ML-r2SCAN+rVV10 gives orthorhombic ordered Cs0.8K0.2Br (space group Immm, #71) an estimated min. direct gap of 4.8 eV.

ML-DFT (r2SCAN) predicts that monoclinic Ca2GdO6Ru (space group C2/m, #12) has an estimated min. direct gap of 1.2 eV.

ML-hybrid DFT (HSE06) predicts that triclinic B7CsK4Na2O14 (space group P-1, #2) has an estimated min. direct gap of 5.8 eV.

ML-r2SCAN+U+rVV10 predicts that rhombohedral Cd2In2Te5 (space group R3m, #160) has an estimated min. direct gap of 0.3 eV.

ML-DFT (r2SCAN) predicts that rhombohedral MgNd2O9Si2Sn (space group R-3, #148) (remark: 4f levels left out) has an estimated min. direct gap of 3.7 eV.

ML-r2SCAN+rVV10 predicts that orthorhombic Ca2MnP2 (space group Immm, #71) has an estimated min. direct gap of 1.0 eV.

ML-hybrid DFT (HSE06) gives triclinic Ba7Fe4H14SSe (space group P-1, #2) an estimated min. direct gap of 1.9 eV.

ML-hybrid DFT (HSE06) predicts that triclinic CoO9S3Sr2 (space group P-1, #2) has an estimated min. direct gap of 4.5 eV.